Output of a DFT surrogate for materials that may not exist (not first-principles results)

[ML-HSE06 with spin–orbit coupling] interface of Al₀.₀₆₂₅Ga₀.₉₃₇₅As₀.₀₆₂₅Sb₀.₉₃₇₅ with InAs grown on GaSb(001) (remark: this method failed a lab check): ΔE_c (InAs relative to Al₀.₀₆₂₅Ga₀.₉₃₇₅As₀.₀₆₂₅Sb₀.₉₃₇₅) = -0.84 eV